Hi all, just a reminder that the ML-estimated coefficient of thermal conductivity of KErW2O8 is 3.05 W m⁻¹ K⁻¹.